Approximate values from a learned model for materials that may not exist (not first-principles results)

At the ML-DFT-HSE06 level, a N_O center in ordered Cd₀.₇₅Mg₀.₂₅O in #65 (remark: further charges may be stable) shows a transition level above valence band (+1/0) of 0.61 eV.
At the ML-r2SCANh level, Ho2Hf12Al4O33 in I-4 shows a static dielectric constant of 23.5.
According to ML-r2SCAN+U+rVV10, Hf5Sn5O14 in P1 has a bulk modulus of 76 GPa.
According to ML-DFT-r2SCAN, Ga₉Fe₂Ru₂Rh₃ in #143 has a bulk modulus of 158 GPa.
At the ML-r2SCAN+rVV10 with HSE06 band edges level, Fm-3m SrS(100) on Fm-3m GeTe(110) shows a valence offset (film less substrate) of -1.69 eV.
According to ML-r2SCAN+rVV10, the (13-1) surface of NaPrSnTe₃ in #5 (remark: 4f levels left out) has an ionization energy of 4.68 eV.
According to ML-DFT-r2SCAN, amorphous Fe61Nb17Si12B10 (remark: a learned potential made the glass) has a formation energy of -0.04 eV/atom.
At the ML-DFT-HSE06 level, S vacancy in Ge8Te7S in P-1 (remark: further charges may be stable) shows a transition level above valence band (0/-1) of 0.26 eV.